Learned estimates of DFT results for known or invented materials:

amorphous germanium-silicon-tellurium (23 at.% Ge, 57 at.% Si and 20 at.% Te)
functional: ML-r2SCAN+rVV10
remark: a learned potential made the glass
density: 4.06 g/cm³

amorphous Ag68Al16Si16 oxide
functional: ML-r2SCAN+rVV10
remark: a learned potential made the glass
density: 5.82 g/cm³

(Ta2O5)0.38(B2O3)0.174(SiO2)0.347(La2O3)0.099 glass
functional: ML-r2SCAN+rVV10
remark: a learned potential made the glass
density: 5.51 g/cm³

amorphous Ta26.6Ba2.3B1.9Ge1.6O52.7N14.9
functional: ML-r2SCAN+rVV10
remark: a learned potential made the glass
density: 7.58 g/cm³

amorphous Si23.8La13.7Ga2.8O34N25.6
functional: ML-r2SCAN+rVV10
remark: a learned potential made the glass
density: 4.45 g/cm³

amorphous Zr28La4.8Ge1.4O65.9
functional: ML-r2SCAN+rVV10
remark: a learned potential made the glass
density: 5.59 g/cm³

amorphous Si68Mg32 oxynitride with 70% N
functional: ML-r2SCAN+rVV10
remark: a learned potential made the glass
density: 2.92 g/cm³

amorphous Hf27.8Y13.7O23.4N35.1
functional: ML-r2SCAN+rVV10
remark: a learned potential made the glass
density: 8.36 g/cm³